| crystal | space group | theory | G [GPa] |
|---|---|---|---|
| CaFeMoSb2(PO4)6 | R3 | ML-r2SCAN+U | 39.3 |
| Zr2RhSi | Amm2 | ML-r²SCAN | 56 |